Approximate values from a learned model for real and hypothetical materials

ML-r2SCAN+rVV10 run on Cmc21 SrBi2Ta2O9(100) on P21/c La2Si2O7(001) (remark: this method failed a lab check) finished: ideal work of separation = 1.46 J/m²
ML-r2SCAN meta-GGA run on monoclinic Ca8PdPt2 in Cm, No. 8, (1 0 0) surface finished: E_vac − EF = 2.73 eV